amorphous Ta56Si24La15Hf5 oxide
functional: ML-r2SCAN+rVV10
remark: a learned potential made the glass
density: 6.35 g/cm³